Estimates, from a fitted model

For each compound: ML-estimated thermal conductivity [W/mK]; ML-estimated bulk modulus B [GPa]; ML-estimated T_m [K]; ML-estimated elastic modulus [GPa]; ML-estimated formation enthalpy [eV per atom]
Mg$_{0.8}$Hg$_{0.2}$Se = 1.7 50 1419 43.3 -1.2
KDy(WSe$_{4}$)$_{2}$ = 1.1 26 1152 30.1 -0.8
Ca$_{4}$ScB$_{3}$O$_{10}$ = 2.6 100 1735 124 -3.3
ZnGeSbP = 6.1 68 943 94 -0.16
Cr$_{0.9}$Ti$_{0.1}$CuS$_{2}$ = 1.1 80 1370 97 -0.75
Zr$_{0.72}$Ta$_{0.28}$B = 52 210 2984 397 -0.9
Zn$_{0.85}$Cd$_{0.15}$O = 11 130 1881 104 -1.7
P2S5 = 3.6 10 549 21.1 -0.24
CuGe2Pt = 21 140 1018 138 -0.29
ZrIr$_{0.6}$Ni$_{0.4}$Sb = 5.6 140 1881 177 -0.9
Mg$_{2}$ZrTeO$_{6}$ = 2.2 100 1677 140 -2.7
AgMo$_{6}$Se$_{0.02}$S$_{7.98}$ (R$\bar{3}$) = 2.3 90 1512 81 -0.69
Mg2V7Co12 = 13 180 1517 193 -0.13
SrMn2Se2O11 = 2.2 56 1114 82 -1.6
Rb$_{3}$Be$_{12}$CdGeAs$_{11}$ = 3.5 54 1492 82 -0.35
AlTe (C2/m) = 7.7 27 1189 33.9 -0.53
Sr3Ge2Se6 (P-31c) = 1.1 38 1302 48.4 -1.4
KGdSb$_{2}$ = 5.7 31 1294 45.0 -0.9
K4Yb9F31 = 2.1 63 1372 89 -4.0
NaTa$_{2}$O$_{8}$N = 1.7 74 1158 89 -2.1
RbPb$_{2}$F$_{5}$ (I4/mcm) = 0.69 29 927 40.5 -2.5
O$_{0.96}$Ni$_{0.04}$ = 2.6 10 278 19.8 -0.01
Sm$_{6}$Ga$_{2}$Ag$_{2}$Te$_{3}$O$_{10}$ = 1.6 100 1803 113 -2.7
Gd4S2Sb = 1.4 71 1903 90 -1.7